Surrogate-model predictions

Fd-3m NdPt2(110) on P-62m NaO(10-10) / estimated r²SCAN+rVV10 (remark: this method failed a lab check: work of separation) / ideal work of separation 2 J m⁻²
titanium(0001) on pentamolybdenum trisilicide (101) / estimated r²SCAN+rVV10 (remark: this method has passed no lab check, and failed one on pairs that react) / ideal work of separation 4.87 J m⁻²